Estimates, from a fitted model

Columns: ML-estimated bulk modulus [GPa]; ML-estimated thermal conductivity κ [W/(m K)]; ML-estimated volume per atom V₀ [Å³/atom]; ML-estimated formation enthalpy [eV per atom]; ML-estimated highest phonon frequency ω_max [cm⁻¹]
Sr2CaCu2(SbO4)2, 99 1.56 13.81 -2.14 693
Ni5Ag2.95Au0.05 [Cmmm, #65], 146 64 13.22 0.11 262
Fe2Te0.99Se0.01O6, 205 13.8 10.68 -1.48 779
Cd1.11Ag2.89 [Fm-3m], 90 207 17.80 -0.05 162
LuSiSn, 82 27.3 21.5 -0.56 312
Sr5.1Ba0.9EuFeB6O18, 92 2.40 12.67 -3.04 1311
SiHfS4, 49.8 2.72 21.6 -1.30 579
TeC, 25.9 8.8 22.6 0.67 774
CaAlI5, 11.1 0.62 41.5 -1.24 343
YTeAs, 73 1.97 24.8 -1.31 226
Co0.96Sn0.04, 184 67 11.44 -0.01 279
Sr2Y, 18.3 6.5 46.5 0.04 121
ZnSiSe3, 38.8 1.70 23.6 -0.70 512
Ca1.42Ni0.987Fe0.01Mn0.002C1.581O6, 102 4.31 10.92 -2.16 1471
Mg2Se3S8, 20.8 1.98 23.5 -0.50 461
MgO2, 151 14.5 9.47 -2.08 889
Ag0.9Ca0.1CuF3, 69 1.09 12.43 -1.73 506
Ni7B3, 243 36.8 8.95 -0.26 582
BaYbGe4N7, 146 7.6 13.26 -0.70 901
P4H4NClO6, 18.0 1.92 13.08 -1.40 2510
Ta3InO9, 182 3.48 11.85 -2.85 911
NiSbPt, 166 21.4 15.93 -0.35 228
K2SBr6, 16.4 0.71 30.6 -0.91 315
ZnH2TeO5, 78 2.66 10.02 -1.30 2212